Crystal & Symmetry & System & Functional & Remark & Result \\
\hline
Sc3NS3 & Pnma & (131) surface, from the bulk band edges & ML-DFT-HSE06 & - & ionization energy 5.91 eV \\
Sc15Zn15Bi2N3 & P3m1 & (0001) surface & ML-r2SCAN+rVV10 & - & surface energy 1.20 J/m2 \\
V$_2$Y$_3$Gd$_3$As$_4$O$_{24}$ & #119 & - & ML-DFT-HSE06 & - & electronic permittivity 3.50 \\
AgIO$_3$ homobilayer & - & - & ML-r2SCAN+rVV10 & this method failed a lab check & work of separation 0.739 J/m² \\